Estimates from a network trained on simulations for possibly hypothetical materials (not calculations)

C6 Hg1 N6 Rb2 Ru1 (110) (space group Fm-3m)
functional: ML-r2SCAN meta-GGA
surface energy σ: 0.37 J m⁻²